Machine-learning estimates, not calculations

rock-salt ErAs(100) deposited on cubic CaO(100) / surrogate r2SCAN+rVV10 (remark: this method failed a lab check: work of separation) / work of separation: 0.6 J m⁻²
Cu3Au(111) on TaN-ended Ta2N(−12−11) (ε-Fe2N structure) / surrogate r2SCAN+rVV10 (remark: this method has passed no lab check, and failed one on pairs that react) / work of separation: 3.2 J m⁻²
P4/mbm Mo3B2(201) on P-3m1 Ag2F(01-11) / surrogate r2SCAN+rVV10 / work of separation: 2.4 J m⁻²
P63/mmc Ti3SiC2(0001) on C2/m Nb6C5(11-1) / surrogate r2SCAN+rVV10 / work of separation: 4.1 J m⁻²
P63/mmc Ti3SiC2(0001) on Pm-3m NbRh3(111) / surrogate r2SCAN+rVV10 / work of separation: 5.1 J m⁻²
cubic SrTiO₃(110) deposited on cubic CsH(110) / surrogate r2SCAN+rVV10 / work of separation: 0.8 J m⁻²
R-3m NaHF2(11-20) on F-43m ZnS(110) / surrogate r2SCAN+rVV10 / work of separation: 0.6 J m⁻²
body-centered tetragonal In(110) deposited on cubic Rb₂Te(111) / surrogate r2SCAN+rVV10 (remark: this method failed a lab check: work of separation) / work of separation: 0.3 J m⁻²
orthorhombic Ru₄Si₃(010) deposited on monoclinic BiO₂(100) / surrogate r2SCAN+rVV10 (remark: this method failed a lab check: work of separation) / work of separation: 1.2 J m⁻²
cubic Ir₃Ge₇(100) deposited on AlB2-type YSi₂(101̄0) / surrogate r2SCAN+rVV10 / work of separation: 1.9 J m⁻²
cubic Nb₃Al₂C(110) deposited on cubic ZnSe(110) / surrogate r2SCAN+rVV10 (remark: this method failed a lab check: work of separation) / work of separation: 1.6 J m⁻²
cubic LaCd(110) deposited on hexagonal MoN(101̄1) / surrogate r2SCAN+rVV10 / work of separation: 2.7 J m⁻²
CaCu5-type YCo₅(112̄1) deposited on bcc Cs(110) / surrogate r2SCAN+rVV10 / work of separation: 1 J m⁻²
tetragonal ZrH₂(101) deposited on fcc Pb(111) / surrogate r2SCAN+rVV10 / work of separation: 1.4 J m⁻²
orthorhombic Ir₂Si(010) deposited on cubic HfB₁₂(100) / surrogate r2SCAN+rVV10 / work of separation: 4.5 J m⁻²
α-V₂C(110) deposited on hexagonal AlB₂(101̄1) / surrogate r2SCAN+rVV10 / work of separation: 4.4 J m⁻²
cubic FeNi₃(111) deposited on hexagonal LaCu₂(0001) / surrogate r2SCAN+rVV10 / work of separation: 3.5 J m⁻²
hexagonal Pt₂Si₃(101̄0) deposited on cubic SrO(100) / surrogate r2SCAN+rVV10 (remark: this method failed a lab check: work of separation) / work of separation: 1.2 J m⁻²
α-BiTaO₄(010) deposited on monoclinic Nb₂O₅(100) / surrogate r2SCAN+rVV10 / work of separation: 0.4 J m⁻²
L12 NbRh₃(100) deposited on cubic LuS(100) / surrogate r2SCAN+rVV10 / work of separation: 3.3 J m⁻²
cubic ZrIr₃(100) deposited on tetragonal BaNb₇O₉(001) / surrogate r2SCAN+rVV10 / work of separation: 2 J m⁻²
rhombohedral Bi(011̄5) deposited on orthorhombic LaAsTe(101) / surrogate r2SCAN+rVV10 (remark: this method failed a lab check: work of separation) / work of separation: 0.5 J m⁻²
hexagonal Tb(0001) deposited on cubic Yb(100) / surrogate r2SCAN+rVV10 / work of separation: 1.7 J m⁻²
L12 Ni₃Si(110) deposited on cubic Pd₃Sn(111) / surrogate r2SCAN+rVV10 / work of separation: 3.6 J m⁻²
Pm-3m NbRh3(110) on P63/mmc Ho(10-10) / surrogate r2SCAN+rVV10 / work of separation: 4.5 J m⁻²
cubic MgAu(110) deposited on tetragonal Ir₃Si(110) / surrogate r2SCAN+rVV10 / work of separation: 3.6 J m⁻²
cubic NiAl(111) deposited on β′-TaRu(101) / surrogate r2SCAN+rVV10 / work of separation: 4.1 J m⁻²
Re(0001)/TaN-terminated Ta₂N(112̄1) (ε-Fe2N type) interface / surrogate r2SCAN+rVV10 (remark: this method has passed no lab check, and failed one on pairs that react) / work of separation: 4.7 J m⁻²
P63/mmc Ho(10-11) on Pna21 BeSiN2(010) / surrogate r2SCAN+rVV10 (remark: this method failed a lab check: work of separation) / work of separation: 2.7 J m⁻²
hexagonal Ru(101̄0) deposited on rock-salt CdO(100) / surrogate r2SCAN+rVV10 (remark: this method failed a lab check: work of separation) / work of separation: 1.9 J m⁻²
P63/mmc Zn(0001) on P3121 GeO2(10-10) / surrogate r2SCAN+rVV10 (remark: this method failed a lab check: work of separation) / work of separation: 1.8 J m⁻²
Ni(111)/B-terminated W₂B(001) (CuAl2 type) interface / surrogate r2SCAN+rVV10 (remark: this method has passed no lab check, and failed one on pairs that react) / work of separation: 4.7 J m⁻²